These calculated values have been blurred a little, so none is exact

Compound & Symmetry & Case & Functional & Remark & Result \\
\hline
monoclinic Ga2O3 & - & nearest-neighbor pair of C in place of one O atom and an Al atom occupying a Ga site & approximate HSE06 & Al_Ga–C_O(+4) has rearranged away from the named sites; C_O(+5) may not be converged & binding energy for E_F pinned at the host's own trapped hole's level -0.77 eV \\
α-GaN & - & H at an interstitial site directly beside the O_N substitutional defect & approximate HSE06 & - & fixed-charge binding energy (q = 0) 1.39 eV \\
bixbyite In2O3 & Ia-3 & Si_In substitutional defect with H at an interstitial site as its nearest neighbour & approximate HSE06 & - & binding energy (positive if they attract) (between neutral defects) 1.17 eV \\
wurtzite ZnO & - & single Zn vacancy with In at a site normally held by Zn as its nearest neighbour & approximate HSE06 & - & equilibrium binding energy at the conduction band's bottom 1.02 eV \\
HfO2 & Pca21 & F at a site normally held by O with one H atom in an interstitial position as its nearest neighbour & approximate HSE06 & - & fixed-charge binding energy (q = 0) 0.22 eV \\
diamond cubic Si & - & Ga at a site normally held by Si paired with Zn occupying one Si site at nearest-neighbour distance & approximate HSE06 & - & binding energy (positive if they attract) (Fermi level at the conduction band's bottom) -0.2 eV \\
zinc-blende GaP & F-43m & one Si atom in place of a host Ga atom and the Si-on-Ga substitution on neighbouring sites & approximate HSE06 & - & binding energy for Si_Ga(+1) + Si_Ga(+1) + e⁻ → Si_Ga–Si_Ga(+1) 0.37 eV \\
3C-SiC & F-43m & complex of the H_i defect and a single H interstitial at nearest-neighbour separation & approximate HSE06 & - & E_B (neutral) 2.47 eV \\
zinc-blende GaAs & - & Ga on As's site next to Zn on Ga's site & approximate HSE06 & - & defect-pair binding energy for Ga_As(+1) + Zn_Ga(-1) + h⁺ → Ga_As–Zn_Ga(+1) 0.95 eV \\
CuAu-I ordered InGaAs2 & P-4m2 & S on As's site next to a vacancy of Ga, an ordered alloy & approximate HSE06 & S_As–v_Ga(0) may not be converged; v_Ga can rearrange into a lower defect & neutral-state association energy 0.89 eV \\
InGaZnO4 & P2/m & N_O-V_In pair, an ordered alloy & approximate HSE06 & - & fixed-charge binding energy (q = -3) 0.11 eV \\
zircon-type HfSiO4 & - & B replacing a Si atom paired with a La atom occupying a Hf site & approximate HSE06 & - & energy released by the reaction B_Si(-1) + La_Hf(-1) → B_Si–La_Hf(-2) -0.05 eV \\
α-quartz SiO2 & - & carbon replacing an oxygen atom beside aluminum in place of one silicon atom & approximate HSE06 & - & defect-pair binding energy for Al_Si(-1) + C_O(+2) → Al_Si–C_O(+1) 2.33 eV \\
zinc-blende InP & F-43m & carbon atom occupying a phosphorus site paired with an extra, interstitial hydrogen atom & approximate HSE06 & - & E_B (neutral) 2.44 eV \\
wurtzite AlN & - & nearest-neighbor pair of a Ge_Al substitution and C at a N site & approximate HSE06 & - & reaction energy gain for C_N(0) + Ge_Al(+1) → C_N–Ge_Al(+1) 0.76 eV \\
alpha-Al2O3 & R-3c & N_O-Zr_Al complex & approximate HSE06 & - & pair binding energy (N_O(-1) + Zr_Al(0) → N_O–Zr_Al(-1)) 0.05 eV \\
tetragonal GeO2 & - & F on O's site next to a vacancy of Ge & approximate HSE06 & F_O–v_Ge can rearrange into a lower defect; v_Ge(-4) may not be converged; v_Ge can rearrange into a lower defect & binding energy (attraction positive) for F_O(+1) + v_Ge(-4) → F_O–v_Ge(-3) 2.54 eV \\
Hf0.5Zr0.5O2 in hafnia's polar orthorhombic form, with Hf and Zr in alternate (001) planes & - & 1NN complex of the W_Hf substitutional defect with Mg occupying one Hf site & approximate HSE06 & - & fixed-charge binding energy (q = 0) 0.77 eV \\
cubic diamond (C) & - & nearest-neighbor pair of P replacing a C atom and substitutional B on the C sublattice & approximate HSE06 & - & binding energy of the neutral pair 5.48 eV \\
monoclinic ZrO2 & - & one Al atom in place of a host Zr atom directly beside N substituting for O & approximate HSE06 & - & binding energy (positive if they attract) (Fermi level at the conduction band's bottom) -0.26 eV \\
bixbyite Y2O3 & - & H_i-H_i pair & approximate HSE06 & - & energy gain upon H_i(+1) + H_i(+1) → H_i–H_i(+2) 0 eV \\
zinc-blende GaSb & - & nearest-neighbor pair of Zn on the Ga site and Ga replacing a Sb atom & approximate HSE06 & - & binding energy evaluated at mid-gap 0.07 eV \\
rutile SnO2 & - & complex of a vacant oxygen site and a vacant tin site & approximate HSE06 & the host may rearrange around v_O–v_Sn(+1); v_O–v_Sn can rearrange into a lower defect; v_Sn(0) can rearrange into a lower defect; the host may rearrange around v_Sn(0); v_Sn can rearrange into a lower defect & Fermi-level-dependent binding energy at mid-gap 2.16 eV \\
rhombohedral LaAlO3 & - & fluorine in place of one oxygen atom paired with substitutional nitrogen on the oxygen sublattice & approximate HSE06 & - & binding energy of the neutral pair 3.87 eV \\
germanium & - & one C atom in place of a host Ge atom and one Bi atom in place of a host Ge atom side by side & approximate HSE06 & - & binding energy (positive if they attract) (between neutral defects) 0.28 eV \\
rock-salt MgO & - & Na at a Mg site next to a H interstitial & approximate HSE06 & - & binding energy (positive if they attract) (Fermi level at mid-gap) 0.67 eV \\
hexagonal La2O3 & - & nearest-neighbor pair of a missing lanthanum atom and zirconium replacing a lanthanum atom & approximate HSE06 & - & binding energy when E_F lies at mid-gap 0.86 eV \\
orthorhombic Si2N2O & - & O monovacancy with a vacant O site as its nearest neighbour & approximate HSE06 & - & pair binding energy at total charge +2 0.5 eV \\
2H-MoS2 & P63/mmc & complex of O occupying one S site and a vacant Mo site at nearest-neighbour separation & approximate HSE06 & - & binding energy with pair and constituents neutral 0.29 eV \\
cubic BN & - & O_N-H_i pair & approximate HSE06 & - & binding energy of the +2 complex -0.43 eV \\
cuprite Cu2O & - & Cl on O's site next to Zn on Cu's site & approximate HSE06 & - & pair binding energy (Cl_O(+1) + Zn_Cu(0) → Cl_O–Zn_Cu(+1)) 0.31 eV \\
zircon-type ZrSiO4 & - & nearest-neighbor pair of a vacancy on the O site and Al substituting for Si & approximate HSE06 & - & fixed-charge binding energy (q = -1) 0.1 eV \\